| Formula | Symmetry | Case | Method | Remark | Result |
|---|---|---|---|---|---|
| Tl2In4Ga4Te19 | P-4 | - | ML-r2SCAN, without spin-orbit coupling, averaged at 300 K, over all directions | - | direction-averaged hole mass 1.0 m0 |
| PdCs$_{2}$H$_{4}$ | No. 139 | at 300 K | ML-r2SCAN | - | κ$_{lat}$ without phonon-isotope scattering 1.7 W m-1 K-1 |
| Cu$_{2}$HgO$_{3}$ | No. 5 | Cu vacancy ($\mathrm{Va_{Cu}}$) diffusion, ion charge: 2, path: the easiest | ML-HSE06 on a learned potential's paths | - | E$_{mig}$ 1.1 eV |
| cubic MgAg(100) contact on tetragonal RbAlF$_{4}$(001) | - | - | ML-r2SCAN+rVV10 with HSE06 band edges | this method failed a lab check | n-type Schottky barrier 5.1 eV |
| InCuTe$_{2}$(110) | No. 25 | - | ML-r2SCAN | - | valence band maximum below the vacuum level 4.9 eV |
| In$_{0.8125}$Al$_{0.1875}$As/In$_{0.875}$Ga$_{0.125}$As$_{0.875}$Sb$_{0.125}$ interface, pseudomorphic on GaSb(001) | - | - | ML-HSE06+SOC | this method failed a lab check | conduction band step from In$_{0.8125}$Al$_{0.1875}$As to In$_{0.875}$Ga$_{0.125}$As$_{0.875}$Sb$_{0.125}$ -0.2 eV |
| PbHg$_{3}$Mg$_{3}$Ba$_{2}$Se$_{9}$ | No. 14 | - | ML-r2SCAN+rVV10 | - | bulk elastic modulus 40 GPa |
| Pt$_{2}$MoGe$_{2}$Si | No. 26 | - | ML-r2SCAN | - | bare plasma frequency ω$_{pl}$ 3.3 eV |
| WSSe monolayer (Se side down) contacted by CoSi$_{2}$(111) | - | - | ML-r2SCAN+rVV10 with HSE06 band edges | this method failed a lab check | n-type Schottky barrier 1.7 eV |
| TlIrMgH$_{6}$ | No. 149 | vacant Tl site | ML-r2SCAN with HSE06 band edges | further charges may be stable | acceptor ionization energy (1−/0) 0.7 eV |
| Si$_{0.75}$Ge$_{0.25}$/Si$_{0.4375}$Ge$_{0.5625}$ interface, pseudomorphic on Si$_{0.34375}$Ge$_{0.65625}$(001) | - | - | ML-HSE06+SOC | this method failed a lab check | conduction band step from Si$_{0.75}$Ge$_{0.25}$ to Si$_{0.4375}$Ge$_{0.5625}$ 0.3 eV |
| Ti$_{2}$La$_{2}$O$_{7}$ | No. 227 | O interstitial, in the growth that favours it most | ML-r2SCAN with HSE06 band edges | further charges may be stable | formation energy with the Fermi level at midgap 1.3 eV |
| non-crystalline La$_{0.37}$Ta$_{0.23}$Al$_{0.22}$Ge$_{0.18}$O$_{1.82}$ | - | - | ML-r2SCAN with HSE06's shift | a learned potential made the glass; this method failed a lab check | predicted Tauc optical gap 5.3 eV |
| Au | Fm-3m | (110) surface | ML-RPBE | - | DFT-RPBE CO adsorption energy -0.2 eV |
| amorphous Mo36Si21W21Ni22 | - | - | ML-r2SCAN | a learned potential made the glass | ρ 10.9 g/cm³ |
| SrH$_{2}$ | No. 62 | Sr interstitial | ML-HSE06 | further charges may be stable | donor level (0/1+) above E$_{v}$ 3.4 eV |
| AlSb(110) contacted by PdTe$_{2}$ | - | - | ML-r2SCAN | - | energy per unit interface area 0.3 J/m2 |
| Pt$_{3}$MnO$_{8}$(10$\bar{1}$1) | No. 166 | from the bulk band edges | ML-r2SCAN | - | valence band maximum below the vacuum level 6.9 eV |
| C$_{12}$H$_{12}$CdI$_{2}$N$_{2}$ | No. 15 | vacant N site | ML-r2SCAN with HSE06 band edges | further charges may be stable | donor level (0/1+) above E$_{v}$ 0.8 eV |
| Ga$_{4}$ZnBeIr$_{6}$ | No. 6 | - | ML-r2SCAN | - | heat of formation -0.5 eV/atom |
| HgAl$_{3}$Ti$_{4}$S$_{11}$ | No. 166 | - | ML-PBEsol | - | heat of formation -1.2 eV/atom |
| amorphous Ti55Si32Hf13 oxide | - | - | ML-r2SCAN with HSE06's shift | a learned potential made the glass; this method failed a lab check | predicted Tauc optical gap 4.3 eV |
| In0.25Al0.5625Ga0.1875As/In0.875Ga0.125P on InP(001) | - | - | ML-HSE06+SOC | this method failed a lab check | conduction band step from In$_{0.25}$Al$_{0.5625}$Ga$_{0.1875}$As to In$_{0.875}$Ga$_{0.125}$P -0.3 eV |
| NiSb on GaN(10-10) | - | - | ML-r2SCAN | - | energy per unit interface area 1.7 J/m2 |
| O-terminated diamond(001) contacted by LaSn$_{3}$ | - | - | ML-r2SCAN | - | energy per unit interface area -3.6 J/m2 |
| I4/mcm CuAl2(211) on P63mc CdBr2(0001) [4H polytype] | - | - | ML-r2SCAN+rVV10 with HSE06 band edges | this method failed a lab check | n-type Schottky barrier 0.2 eV |
| Hf$_{2}$SrN | No. 166 | - | ML-r2SCAN | - | bulk elastic modulus 79 GPa |
| AuW$_{15}$B$_{16}$ | No. 123 | - | ML-r2SCAN | - | bulk elastic modulus 346 GPa |
| LaB$_{3}$O$_{6}$ | No. 167 | - | ML-HSE06, on the structure from r2SCAN | - | electronic part of the relative permittivity (ε$_{el}$) 2.8 |
| I4/mcm RbN3(100) on F-43m CdSe(110) | - | - | ML-r2SCAN+rVV10 with HSE06 band edges | - | valence band step from CdSe to RbN$_{3}$ -1.1 eV |
| I-42d MgGeP2(100) on F-43m AlP(110) | - | - | ML-r2SCAN+rVV10 with HSE06 band edges | - | valence band step from AlP to MgGeP$_{2}$ 0.6 eV |
| two-layer Bi$_{2}$S$_{2}$O | - | - | ML-r2SCAN+rVV10 | this method failed a lab check | interlayer separation energy 0.35 J/m2 |